# Values estimated by a neural network for known or invented materials

ML-HSE06 run on Sr3Al2P4 (space group C2/c, No. 15), Al-on-Sr antisite (Al_Sr) (remark: further charges may be stable) finished: transition level above valence band (0/-1) = 1.6 eV